Estimates for ideal, clean interfaces

surrogate r2SCAN+rVV10 predicts that P6/mmm HfB2(0001) on I4/mcm Pt3Ge(112) has an interfacial work of separation of 5.34 J/m^2.

surrogate r2SCAN+rVV10 predicts that LiTl(110)/MgMoN2(10-10) (remark: this method failed a lab check: work of separation) has an interfacial work of separation of 1.36 J/m^2.

surrogate r2SCAN+rVV10 gives Sc3InN(110)/Rb2S(110) (remark: this method failed a lab check: work of separation) an interfacial work of separation of 0.86 J/m^2.

surrogate r2SCAN+rVV10 gives MgPd(111)/Na2O(111) (remark: this method failed a lab check: work of separation) an interfacial work of separation of 1.02 J/m^2.

surrogate r2SCAN+rVV10 predicts that LiO(0001)/AgGaSe2(103) has an interfacial work of separation of 0.58 J/m^2.

surrogate r2SCAN+rVV10 gives B6P(01-12)/K2S(111) an interfacial work of separation of 0.28 J/m^2.

surrogate r2SCAN+rVV10 gives AlInN2(100) [wurtzite (11-20)]/cubic C(100) an interfacial work of separation of 4.42 J/m^2.

surrogate r2SCAN+rVV10 gives CuGaTe2(110)/RuSi(110) an interfacial work of separation of 1.58 J/m^2.

surrogate r2SCAN+rVV10 predicts that YPt2(111)/HfS2(0001) (remark: this method failed a lab check: work of separation) has an interfacial work of separation of 1.45 J/m^2.

surrogate r2SCAN+rVV10 predicts that CuCl(110)/LiO(10-12) has an interfacial work of separation of 0.39 J/m^2.

surrogate r2SCAN+rVV10 predicts that Pm-3m TmMg(110) on P6/mmm TaB2(10-11) has an interfacial work of separation of 2.98 J/m^2.

surrogate r2SCAN+rVV10 gives ScS(100)/V2AlC(0001) an interfacial work of separation of 2.6 J/m^2.